Surrogate-model predictions for possibly hypothetical materials.

1. PuLiClF<sub>4</sub> [C2/m, #12]: ML-r²SCAN splitting between the lowest CB and the next like-spin CB 0.05 eV
2. GdNaK<sub>2</sub>F<sub>6</sub> [Fm-3m, #225]: ML-r²SCAN splitting between the lowest CB and the next like-spin CB 0.02 eV
3. C20H28Cl2CoN8O12 [P-1]: ML-r²SCAN+rVV10 splitting between the lowest CB and the next like-spin CB 0.28 eV
4. CrPdBa<sub>2</sub>O<sub>6</sub> [I4/m, #87]: ML-r²SCAN splitting between the lowest CB and the next like-spin CB 0.16 eV
5. LiLa2RuO6 [P21/c]: ML-r²SCAN splitting between the lowest CB and the next like-spin CB 0.04 eV
6. Ni<sub>2</sub>PdO<sub>4</sub> [P1, #1]: ML-r²SCAN+U splitting between the lowest CB and the next like-spin CB 0.19 eV
7. PdMnNi<sub>2</sub>O<sub>6</sub> [R3, #146]: ML-r²SCAN+U splitting between the lowest CB and the next like-spin CB 0.24 eV
8. LiCoPO<sub>5</sub>H [P-1, #2]: ML-r²SCAN+U splitting between the lowest CB and the next like-spin CB 0.05 eV
9. Cs2LiGdCl6 [Fm-3m]: ML-r²SCAN+rVV10 splitting between the lowest CB and the next like-spin CB 0.02 eV
10. Sr<sub>4</sub>Ce<sub>2</sub>TeWO<sub>12</sub> [C2/m, #12]: ML-r²SCAN+U splitting between the lowest CB and the next like-spin CB 0.03 eV
11. MnB2Cr4O16 [P21/c]: ML-r²SCAN+U splitting between the lowest CB and the next like-spin CB 0.00 eV
12. C10H10Br6CoO2 [P-1]: ML-r²SCAN+rVV10 splitting between the lowest CB and the next like-spin CB 0.12 eV